Neural-network predictions for materials that may not exist (not first-principles results):

* Fe$_{2}$Ba$_{2}$Si$_{2}$N (space group C2/m, no. 12): ML-r²SCAN bulk modulus 49 GPa
* film of B1 LiF (100) on orthorhombic Sb$_{2}$Se$_{3}$ (101): ML-r²SCAN+rVV10 with HSE06 band edges E$_{v}$(LiF) - E$_{v}$(Sb$_{2}$Se$_{3}$) -3.7 eV